ML estimates for possibly hypothetical materials (not calculations).

Y3Al2Ga3O12 [Amm2], vacancy-mediated O self-diffusion, ion charge: -2, path: the easiest | ML-r2SCAN on a learned potential's paths | migration energy 0.87 eV
Sb4Po3 [R-3m], migration of the Sb interstitial, path: the easiest | ML-r2SCAN+rVV10 on a learned potential's paths | migration energy 0.44 eV
MgTe [F-43m], Mg migration by the vacancy mechanism, charge: 2, path: the easiest | ML-r2SCAN+rVV10 on a learned potential's paths | migration energy 0.73 eV
Ga3O3(VO4) [R3m], vacancy-mediated Ga self-diffusion, ion charge: 3, path: the easiest | ML-HSE06 on a learned potential's paths | migration energy 1.13 eV
Al8As7P [F-43m], vacancy-mediated Al self-diffusion, ion charge: 3, path: the easiest | ML-r2SCAN+rVV10 on a learned potential's paths | migration energy 1.92 eV
YIn3Ag4O8 [R-3m], migration of the Ag interstitial, ion charge: 1, path: the easiest | ML-r2SCAN on a learned potential's paths | migration energy 0.08 eV
Cd2Ti3O8 [P4_332], vacancy-mediated Cd self-diffusion, ion charge: 2, path: the easiest | ML-r2SCAN on a learned potential's paths | migration energy 0.71 eV
Ca6Al7O16 [I-43d], Ca migration by the vacancy mechanism, path: the easiest | ML-r2SCAN on a learned potential's paths | migration energy 1.66 eV